Calculated results with some random noise added

Compound, Space group, System, Method, Remark, Result
SiGe, -, "0 state of the interstitial Ru atom, ordered zinc-blende, unpaired electrons: 2", approximate r2SCAN, "The search reached its limit of time before it had tried every likely hop, so a lower path is likelier than usual", activation energy for migration (in all three dimensions) 0.77 eV
AlN, P63mc, "Sb_i [-1], wurtzite", approximate HSE06, "r2SCAN's barrier changed by +0.52 eV from the smaller supercell to the larger, so it may not be converged in the cell's size", energy barrier for diffusion (excluding formation) (within the (0 0 1) plane) 2.41 eV
diamond-cubic Ge, Fd-3m, Si on Ge's site next to interstitial H, approximate HSE06, -, binding energy (Fermi level at the valence band's top) 0.01 eV
zinc-blende GaP, -, Te occupying one P site with the Ga vacancy as its nearest neighbour, approximate HSE06, v_Ga can rearrange into a lower defect, charge-conserving binding energy for Te_P(+1) + v_Ga(-1) → Te_P–v_Ga(0) 1.66 eV